## Cu2Ir2I3F9 (P-1, No. 2)
ML-DFT-r2SCAN results
me*: 9.5 m_e

## RbO (011) on a cesium bromide (110) substrate
ML-r²SCAN+rVV10 results
remark: this method failed a lab check
work per unit area to separate the interface into two free surfaces: 0.23 J/m²

## germanium/In0.125Al0.875As0.375P0.625 heterojunction on GaAs(001)
ML-HSE06 + spin-orbit coupling results
remark: this method failed a lab check
VBO (Ge relative to In0.125Al0.875As0.375P0.625): 1.35 eV

## Ca2GeSe2S2 (Ama2, No. 40)
ML-r²SCAN and r²SCAN+rVV10 results
static relative permittivity: 12.6

## melt-quenched amorphous Co0.72Hf0.15Ta0.13
ML-DFT-r2SCAN results
remark: a learned potential made the glass; the modulus is about 15% above a fully relaxed glass's
modulus of elasticity: 150 GPa

## Na5GeAs3 (P2_1/c, No. 14), antisite As on the Na sublattice
ML-r²SCAN+rVV10 with HSE06 band edges results
remark: further charges may be stable
ε(+1/0) − Ev: 0.48 eV

## tin in contact with β-Ga2O3 (001)
ML-DFT-r2SCAN results
interface energy per unit area: 1.07 J/m²

## monoclinic molybdenum dioxide (010) deposited on cubic lead titanate (100)
ML-r²SCAN+rVV10 with HSE06 band edges results
remark: this method failed a lab check
electron injection barrier: 1.35 eV